Estimated by a model fitted to DFT

Q: What does ML-predicted r2SCAN give for Co migration by the interstitial mechanism in SnO2 [P42/mnm] (rutile, charge 0)?
A: The migration barrier is 0.24 eV.

Q: What does ML-predicted HSE06 give for a pair made of scandium substituting for hafnium and silicon substituting for hafnium in monoclinic HfO₂ [P2₁/c]?
A: The pair binding energy ((Sc_Hf-Si_Hf)× formed from Sc_Hf′ + Si_Hf•, energy released on pairing) is 0.54 eV.

Task: estimate the ML-predicted HSE06 result for a pair made of gallium substituting for titanium and vanadium at an interstitial site in anatase (O₂Ti).
Answer: pair binding energy ((Ga_Ti-vanadiumᵢ)••• formed from Ga_Ti× + vanadiumᵢ•••, energy released on pairing) 0.44 eV

Q: What does surrogate HSE06 give for Hf on Si's site next to P on Si's site in β-Si3N4 [P63/m] (remark: shallow levels aren't counted)?
A: The triple acceptor level (3−/2−) above E_v is 4.89 eV.

Q: What does estimated r2SCAN give for diffusion of interstitial niobium in bixbyite In₂O₃ (+2 charge state)?
A: The migration barrier is 1.77 eV.

Task: estimate the surrogate HSE06 result for a pair made of indium substituting for silicon and an oxygen vacancy defect in N₂OSi₂ [Cmc2₁].
Answer: pair binding energy ((In_Si-Vac_O)′′ formed from In_Si′ + Vac_O′, energy released on pairing) 0.56 eV

Task: estimate the ML-predicted HSE06 result for diffusion of interstitial arsenic in wurtzite AlN (+1 charge state).
Answer: migration barrier 1.22 eV

Task: estimate the surrogate HSE06 result for a pair made of carbon at an interstitial site and an oxygen self-interstitial in beta-Ga₂O₃.
Answer: pair binding energy (neutral pair from neutral constituents, energy released on pairing) 2.39 eV

Q: What does ML-predicted HSE06 give for a pair made of a gallium vacancy defect and potassium at an interstitial site in CuAu-I ordered As₂GaIn (ordered alloy)?
A: The pair binding energy (E_F at midgap, energy released on pairing) is 1.17 eV.

Task: estimate the ML-predicted HSE06 result for a pair made of a gallium self-interstitial and sodium at an interstitial site in cubic AsGa (remark: shallow levels aren't counted).
Answer: transition level (0/2+) above E_v 1.21 eV

Q: What does ML-estimated r2SCAN give for Ge migration by the interstitial mechanism in BAs [F-43m] (zinc-blende, charge 0)?
A: The migration barrier is 1.28 eV.

Task: estimate the surrogate HSE06 result for a pair made of gallium substituting for aluminum and tin substituting for aluminum in θ-Al₂O₃ (remark: shallow levels aren't counted).
Answer: transition level (−/+) above E_v 5.09 eV

Task: estimate the ML-estimated HSE06 result for a pair made of barium substituting for tungsten and niobium substituting for tungsten in 2H-Se₂W [P6₃/mmc] (remark: shallow levels aren't counted).
Answer: acceptor level (−/0) above E_v 0.47 eV

Task: estimate the surrogate r2SCAN result for As migration by the interstitial mechanism in GaN [P63mc] (wurtzite, charge +1).
Answer: migration barrier 0.97 eV

Q: What does estimated HSE06 give for a pair made of calcium substituting for zirconium and tungsten substituting for zirconium in HfO₄Zr [Pc] (ordered alloy)?
A: The pair binding energy ((Ca_Zr-W_Zr)′′ formed from Ca_Zr′′ + W_Zr×, energy released on pairing) is 0.07 eV.

Task: estimate the ML-HSE06 result for a pair made of a substitutional yttrium impurity and a carbon self-interstitial in cubic diamond (C).
Answer: pair binding energy (E_F at the VBM, energy released on pairing) 4.68 eV

Task: estimate the ML-estimated HSE06 result for a pair made of yttrium substituting for lanthanum and an oxygen vacancy defect in rhombohedral AlLaO₃ (remark: shallow levels aren't counted).
Answer: double donor level (+/2+) above E_v 3.61 eV

Task: estimate the surrogate HSE06 result for a pair made of selenium substituting for oxygen and zirconium substituting for silicon in α-quartz O₂Si [P3₂21] (remark: shallow levels aren't counted).
Answer: double donor level (+/2+) below E_c 6.41 eV

Q: What does ML-predicted HSE06 give for a pair made of bismuth substituting for carbon and oxygen at an interstitial site in 4H-CSi?
A: The pair binding energy ((Bi_C-Oᵢ)••• formed from Bi_C•• + Oᵢ•, energy released on pairing) is 0.11 eV.

Q: What does surrogate HSE06 give for a pair made of carbon substituting for cadmium and nitrogen substituting for tellurium in zincblende CdTe [F4̄3m]?
A: The pair binding energy ((C_Cd-N_Te)′ formed from C_Cd× + N_Te′, energy released on pairing) is 0.46 eV.

Task: estimate the ML-r2SCAN result for diffusion of interstitial fluorine in cuprite Cu₂O (+1 charge state).
Answer: migration barrier 0.97 eV

Task: estimate the surrogate r2SCAN result for diffusion of interstitial tantalum in monoclinic O₂Zr (+3 charge state).
Answer: migration barrier 2.44 eV

Q: What does ML-HSE06 give for diffusion of interstitial tungsten in wurtzite BeO (+1 charge state)?
A: The migration barrier is 2 eV.

Q: What does surrogate HSE06 give for a pair made of nitrogen substituting for sulfur and tellurium substituting for sulfur in molybdenite (MoS₂) [P6₃/mmc]?
A: The pair binding energy (E_F at the VBM, energy released on pairing) is 0.2 eV.